# Machine-learning estimates for known or invented materials

With ML-r2SCAN+rVV10, we obtain for La5P5Se12 in P-4 an estimated energy band gap of 1.49 eV.
With ML-r2SCAN+rVV10, we obtain for a-As₄Te₄₃Ge₅₃ (remark: a learned potential made the glass) an energy of formation ΔEf of 0.08 eV/atom.
With ML-r²SCAN, we obtain for an isolated Mo impurity in rhodium in P6₃/mmc a heat of solution ΔH_sol from the pure element of -1.07 eV.
Calculations on PbZn7In16S32 in P-43m with ML-r2SCANh yield a ΔEf of -0.83 eV/atom.
With ML-HSE06, we obtain for Ba₄Ga₂O₁₂SeTi in C2/m an estimated energy band gap of 1.77 eV.
With ML-r²SCAN, we obtain for the (100) surface of Tl4(SO4)Te in P213 (from the bulk band edges) a valence band maximum below the vacuum level of 5.15 eV.
With ML-r2SCAN+rVV10, we obtain for amorphous Se18Te82 (remark: a learned potential made the glass) an energy of formation ΔEf of 0.12 eV/atom.
Calculations on tetragonal CuAlS₂(110) deposited on tetragonal ZrSiO₄(100) with ML-r2SCAN+rVV10 (remark: this method failed a lab check) yield a separation work of 0.94 J/m^2.